According to ML-HSE06+SOC, the Ge0.90625Si0.09375/Mg0.4375Hg0.5625S heterojunction on a (001) Si0.5Ge0.5 substrate (remark: this method failed a lab check) has a conduction band lineup (Hg0.5625Mg0.4375S measured from Si0.09375Ge0.90625) of -0.7 eV.

At the ML-HSE06+SOC level, GaAs0.4375P0.5625/Zn0.5625Mg0.4375S0.75Te0.25 on AlP0.875Sb0.125(110) (remark: this method failed a lab check) shows a conduction band lineup (Zn0.5625Mg0.4375S0.75Te0.25 measured from GaAs0.4375P0.5625) of -0.1 eV.

According to ML-HSE06+SOC, the Cd0.6875Zn0.3125Te/Cd0.4375Hg0.5625Te heterojunction on a (110) CdTe substrate (remark: this method failed a lab check) has a conduction band lineup (Hg0.5625Cd0.4375Te measured from Zn0.3125Cd0.6875Te) of -0.7 eV.

According to ML-HSE06+SOC, the ZnTe0.75S0.25/Hg0.5625Zn0.25Mg0.1875S heterojunction on a (001) Hg0.6875Zn0.3125Se substrate (remark: this method failed a lab check) has a conduction band lineup (Hg0.5625Zn0.25Mg0.1875S measured from ZnS0.25Te0.75) of -1.2 eV.

According to ML-HSE06+SOC, the Ga0.5625In0.4375As/GaSb0.9375P0.0625 heterojunction on a (110) GaAs substrate (remark: this method failed a lab check) has a conduction band lineup (GaP0.0625Sb0.9375 measured from In0.4375Ga0.5625As) of 0.3 eV.

At the ML-HSE06+SOC level, Al0.3125Ga0.6875As/Al0.875Ga0.125As on GaAs(110) (remark: this method failed a lab check) shows a conduction band lineup (Al0.875Ga0.125As measured from Al0.3125Ga0.6875As) of -0.1 eV.

According to ML-HSE06+SOC, the Ga0.125In0.875As/InAs0.25P0.625Sb0.125 heterojunction on a (001) InP substrate (remark: this method failed a lab check) has a conduction band lineup (InAs0.25P0.625Sb0.125 measured from In0.875Ga0.125As) of 0.3 eV.

At the ML-HSE06+SOC level, GaP/In0.75Ga0.25P on Zn0.125Cd0.875Se(001) (remark: this method failed a lab check) shows a conduction band lineup (In0.75Ga0.25P measured from GaP) of 0.1 eV.

According to ML-HSE06+SOC, the Al0.5625Ga0.4375As0.25Sb0.75/MgS0.25Se0.6875Te0.0625 heterojunction on a (001) InP substrate (remark: this method failed a lab check) has a conduction band lineup (MgS0.25Se0.6875Te0.0625 measured from Al0.5625Ga0.4375As0.25Sb0.75) of -0.2 eV.

At the ML-HSE06+SOC level, the ZnTe/CdTe0.625Se0.375 heterojunction on a (110) GaSb substrate (remark: this method failed a lab check) shows a conduction band lineup (CdSe0.375Te0.625 measured from ZnTe) of -0.9 eV.

According to ML-HSE06+SOC, the Ga0.875In0.125As/Al0.4375In0.5625P heterojunction on a (001) InP substrate (remark: this method failed a lab check) has a conduction band lineup (In0.5625Al0.4375P measured from In0.125Ga0.875As) of 0.6 eV.

According to ML-HSE06+SOC, the Ga0.4375In0.5625P/AlP0.6875As0.3125 heterojunction on a (110) InP substrate (remark: this method failed a lab check) has a conduction band lineup (AlAs0.3125P0.6875 measured from In0.5625Ga0.4375P) of 0.1 eV.